# ML estimates for known or invented materials (not simulated directly)

When the junction between AlAs and GaAs1−xPx (x = 0.5625), coherently strained to (001)-oriented In0.125Ga0.875As is calculated with ML-HSE06 + spin-orbit coupling (remark: this method failed a lab check), the valence band offset of AlAs with respect to GaAs0.4375P0.5625 is -0.47 eV.
We ran ML-HSE on Ca2Ti7SiSe18 (P63mc) and found that its predicted band-gap energy is 0.58 eV.
We ran ML-HSE on Ca_{i} in Ca2NbN3 (#15) (remark: further charges may be stable) and found that its (0/+1) CTL above the VBM is 2.32 eV.
When a TiSi2 (111) (Fddd)/Cs2P3 (001) stack is calculated with ML-r2SCAN+rVV10 (remark: this method failed a lab check), the ideal work of separation is 0.39 J/m^2.
We ran ML-r²SCAN on TlCr3Se3 (#176) and found that its average electron effective mass is 0.75 m₀.
When MgIr2Ge2 (#139) is calculated with ML-r²SCAN, the elastic shear modulus is 48.5 GPa.
When Mg5Be7As4P4 (#24) is calculated with ML-r2SCAN+rVV10, the K0 is 77 GPa.
We ran ML-r2SCAN+rVV10 with HSE06 band edges on K2S3 (110)/CaGeO3 (001) (P212121) and found that its valence band offset of K2S3 with respect to CaGeO3 is 2.70 eV.
When a Ti5Sn3/GaN (0001) stack is calculated with ML-r2SCAN with HSE06 band edges (remark: this method failed a lab check), the n-type barrier height is 0.31 eV.
We ran ML-r2SCAN+U and HSE06 on Rb2TlAsO3 (#198) and found that its static εr is 8.8.
We ran ML-r2SCAN+rVV10 on a K3Bi (0001)/NaYS2 (0001) stack (remark: this method failed a lab check) and found that its ideal work of separation is 0.73 J/m^2.
When the (110) surface of CoIn2Zn (Cmcm) is calculated with ML-r²SCAN, the work function is 4.13 eV.